Machine-learning estimates

| compound | space group | case | theory | remark | result |
|---|---|---|---|---|---|
| MgAg/GaN(0001) interface | - | - | ML-r2SCAN with HSE06 band edges | this method failed a lab check | n-type SBH 1.20 eV |
| I5 Rb2 Tl1 | I4mm | - | ML-r2SCAN+rVV10 | - | hole mass 0.92 m_e |
| Ti3Nb2Mo | C2/m | (310) surface | ML-RPBE | - | RPBE-calculated adsorption energy E$_{ads}$ for CH$_3$ -0.10 eV |
| Cmcm TiSi2(010) on F-43m GaN(110) | - | - | ML-r2SCAN+rVV10 | this method failed a lab check | work of separation (WoS) 2.61 J m-2 |
| amorphous Ni$_{39}$Al$_{20}$W$_{41}$ alloy | - | - | ML-r²SCAN | a learned potential made the glass | density 12.76 g/cm³ |
| monoclinic Y$_2$MoO$_6$ | - | - | ML-r²SCAN | - | hole mass 2.32 m_e |
| silver indium oxide | R$\bar{3}$m | at 300 K | ML-r²SCAN | - | k$_L$ (no isotope scattering) 21.7 W m-1 K-1 |
| Cs2Na2IrO4 | C2/m | - | ML-r2SCAN and HSE06 | - | high-frequency dielectric constant 3.51 |
| amorphous Fe83Hf17 oxide | - | - | ML-r2SCAN+rVV10 | a learned potential made the glass | Young's modulus (Y) 111 GPa |
| Ga1 S1 Si1 | R$\bar{3}$m | - | ML-GW (G0W0@r2SCAN) | - | estimated band gap 2.05 eV |
| Os(0001) on NaF(001) (rock salt structure) | - | - | ML-r2SCAN+rVV10 | this method failed a lab check | interfacial cleavage energy 0.42 J m-2 |
| La2 Sr1 Te4 | Cmcm | - | ML-r2SCAN and r2SCAN+rVV10 | - | ε(0) 17.6 |
| Y$_5$Ge$_3$/InGaAs$_2$(001) interface | - | - | ML-r²SCAN | - | interfacial energy γ -1.08 J m-2 |
| Al4Ga3Ni8Ge6B6 | Amm2 | - | ML-r²SCAN | - | plasma energy 3.58 eV |
| Ga3 Ru8 Sn2 Zn3 | Pm$\bar{3}$m | - | ML-r2SCAN+rVV10 | - | E$_{form}$ -0.18 eV per atom |
| ZnS$_{0.625}$Te$_{0.375}$/GaAs$_{0.8125}$Sb$_{0.1875}$ heterojunction, strained to Si$_{0.875}$Sn$_{0.125}$ (001) | - | - | ML-HSE06 + spin-orbit coupling | this method failed a lab check | VBM of ZnS$_{0.625}$Te$_{0.375}$ relative to GaAs$_{0.8125}$Sb$_{0.1875}$ -0.73 eV |
| Cd2 Mg1 Te3 | Cc | Ag$_\text{i}$ center | an ML model of the study of a defect (r2SCAN+rVV10, against HSE06's band edges) | further charges may be stable | ΔE$_f$ of the defect at midgap under optimal growth conditions for its formation 0.89 eV |
| aluminum tetraoxycarbide | Cmc2$_1$ | Cl$_\text{O}$ center | ML-r2SCAN with HSE06 band edges | further charges may be stable | (0/1+) CTL above the VBM 4.55 eV |
| As4 C16 Hf19 | P$\bar{3}$m1 | - | ML-r²SCAN | - | resistivity ρ at 300 K 20.6 μΩ cm |
| Na2AlSi3YN5 | C2/c | - | ML-r²SCAN | - | bulk modulus B 106 GPa |
| Cu7 Ga1 Pd3 Zr3 | Amm2 | (100)-oriented surface | ML-r2SCAN+rVV10 | - | specific surface energy 1.97 J m-2 |
| amorphous As61La23Al16 oxide | - | - | an ML model of a learned potential | - | density 4.25 g/cm³ |
| Zr6Ta9Nb24Ir16 | C2/m | - | ML-r²SCAN | - | E$_{form}$ -0.54 eV per atom |
| MgSe/In0.625Al0.375P0.5Sb0.5 on CdS0.8125Te0.1875(001) | - | - | ML-HSE06 + spin-orbit coupling | this method failed a lab check | CBM of In$_{0.625}$Al$_{0.375}$P$_{0.5}$Sb$_{0.5}$ relative to MgSe -0.21 eV |